Calculated results with some random noise added

approximate HSE06 run on HfO2, Ta substituting Hf and migrating via a Hf vacancy in the -3 charge state, monoclinic finished: long-range migration barrier (along [0 0 1]) = 3.74 eV
approximate HSE06 run on α-GaN, nearest-neighbor pair of a V_Ga vacancy and a Si_Ga substitution finished: thermodynamic +1/0 level above the valence band = 1.1 eV
approximate HSE06 run on SiC, diffusing Pd interstitials in charge state 0, 4H finished: migration energy (within the (0 0 1) plane) = 1.12 eV